# Approximate values from a learned model for possibly hypothetical materials (not calculations)

- ML ZrSe3 in contact with ZrTe2: ML-r2SCAN+rVV10 unrelaxed work of separation 0.28 J/m²